Formula  Theory  Remark  Result
LiBr (100) (Fm-3m) grown on TiNiSn (100) (F-43m), fit 2  ML-r2SCAN+rVV10 with HSE06 band edges  -  valence band discontinuity ΔEv (positive if higher in LiBr) -3.64 eV
ZrSe2 (0001) (P-3m1) grown on La2O3 (0001) (P-3m1)  ML-r2SCAN+rVV10 with HSE06 band edges  -  valence band discontinuity ΔEv (positive if higher in ZrSe2) 0.46 eV
HfZrO4 (110) (P-1) [baddeleyite (110)] grown on InAs (100) (F-43m)  ML-r2SCAN+rVV10 with HSE06 band edges  -  valence band discontinuity ΔEv (positive if higher in HfZrO4) -3.28 eV
ScAlN2 (100) (Pmc21) [wurtzite (11-20)] grown on BAs (111)B (F-43m)  ML-r2SCAN+rVV10 with HSE06 band edges  -  valence band discontinuity ΔEv (positive if higher in ScAlN2) -2.41 eV
P63mc CdBr2(0001) on Fm-3m NaBr(100)  ML-r2SCAN+rVV10 with HSE06 band edges  -  valence band discontinuity ΔEv (positive if higher in CdBr2) -0.99 eV
Ca2V2O7 (100) (P-1) grown on RbO (011) (Immm)  ML-r2SCAN+rVV10 with HSE06 band edges  -  valence band discontinuity ΔEv (positive if higher in Ca2V2O7) -3.26 eV
Li2S (110) (Fm-3m) grown on MoTe2 (0001) (P63/mmc)  ML-r2SCAN+rVV10 with HSE06 band edges  -  valence band discontinuity ΔEv (positive if higher in Li2S) -0.90 eV
CaI2 (0001) (P-3m1) grown on Sr3As4 (110) (Fdd2)  ML-r2SCAN+rVV10 with HSE06 band edges  -  valence band discontinuity ΔEv (positive if higher in CaI2) -2.97 eV
InGaN2 (010) (Pmc21) [wurtzite (10-10)] grown on SrTiN2 (001) (P4/nmm)  ML-r2SCAN+rVV10 with HSE06 band edges  -  valence band discontinuity ΔEv (positive if higher in InGaN2) -0.26 eV
Te (10-10) (P3121) grown on ZnGa2S4 (100) (I-4)  ML-r2SCAN+rVV10 with HSE06 band edges  -  valence band discontinuity ΔEv (positive if higher in Te) 2.57 eV
MgGeAs2 (001) (I-42d) grown on BaSnO3 (100) (Pm-3m)  ML-r2SCAN+rVV10 with HSE06 band edges  -  valence band discontinuity ΔEv (positive if higher in MgGeAs2) 2.66 eV
C (100) (Fd-3m) grown on ZnSb (100) (Pbca)  ML-r2SCAN+rVV10 with HSE06 band edges  -  valence band discontinuity ΔEv (positive if higher in C) -1.10 eV
BeS (110) (F-43m) grown on Sr3GeO (010) (Pnma)  ML-r2SCAN+rVV10 with HSE06 band edges  -  valence band discontinuity ΔEv (positive if higher in BeS) -3.51 eV
YN (100) (Fm-3m) grown on CaSnO3 (100) (Pnma), fit 2  ML-r2SCAN+rVV10 with HSE06 band edges  -  valence band discontinuity ΔEv (positive if higher in YN) 3.20 eV
SnS2 (0001) (P-3m1) grown on Si (100) (Fd-3m)  ML-r2SCAN+rVV10 with HSE06 band edges  -  valence band discontinuity ΔEv (positive if higher in SnS2) -0.89 eV
Ba2ZnAs2 (110) (Ibam) grown on Zn3Mo2O9 (10-2) (P21/m)  ML-r2SCAN+rVV10 with HSE06 band edges  -  valence band discontinuity ΔEv (positive if higher in Ba2ZnAs2) 3.56 eV
SrHfO3 (010) (Pnma) grown on ZnGa2O4 (100) (Fd-3m), fit 2  ML-r2SCAN+rVV10 with HSE06 band edges  -  valence band discontinuity ΔEv (positive if higher in SrHfO3) 1.25 eV
Fm-3m MgSe(100) on Fd-3m Ca2Nb2O7(110)  ML-r2SCAN+rVV10 with HSE06 band edges  -  valence band discontinuity ΔEv (positive if higher in MgSe) 1.38 eV
LaOF (100) (P4/nmm) grown on SnSb2Te4 (0001) (R-3m)  ML-r2SCAN+rVV10 with HSE06 band edges  -  valence band discontinuity ΔEv (positive if higher in LaOF) -1.56 eV
Nd2O2Te (103) (I4/mmm) grown on ZnGeAs2 (110) (I-42d), fit 2  ML-r2SCAN+rVV10 with HSE06 band edges  4f levels left out  valence band discontinuity ΔEv (positive if higher in Nd2O2Te) -0.44 eV
CdZnTe2 (001) (P-4m2) [zincblende (100)] grown on PbClF (001) (P4/nmm)  ML-r2SCAN+rVV10 with HSE06 band edges  -  valence band discontinuity ΔEv (positive if higher in CdZnTe2) 3.08 eV
F-43m LiZnN(110) on Fd-3m Si(110), fit 3  ML-r2SCAN+rVV10 with HSE06 band edges  -  valence band discontinuity ΔEv (positive if higher in LiZnN) -0.96 eV
ZnTe (100) (F-43m) grown on InN (11-20) (P63mc)  ML-r2SCAN+rVV10 with HSE06 band edges  -  valence band discontinuity ΔEv (positive if higher in ZnTe) 0.72 eV
HgF2 (110) (Fm-3m) grown on SrCaSn (100) (Pnma)  ML-r2SCAN+rVV10 with HSE06 band edges  -  valence band discontinuity ΔEv (positive if higher in HgF2) -2.71 eV